KMnBiBr6 [P-31c] by ML-r2SCAN + spin-orbit coupling => conduction-band spin splitting Δ_c 0 meV
ThIrSb [F-43m] by ML-r2SCAN + spin-orbit coupling => conduction-band spin splitting Δ_c 0 meV
TlInP₂S₇ [C2] by ML-r2SCAN + spin-orbit coupling => conduction-band spin splitting Δ_c 37 meV
ScTl₃Bi₄Cl₂₄ [I-4m2] by ML-r2SCAN + spin-orbit coupling => conduction-band spin splitting Δ_c 2 meV